{"formula": "orthorhombic Hf6Zn28Rh3Au6", "sg": "Fmmm, #69", "case": "(1 3 1) face", "xc": "an ML model of the study of adsorption in HSE06+D4 (starting from r2SCAN's structures)", "E_ads of CO (HSE06+D4) [eV]": -1.96}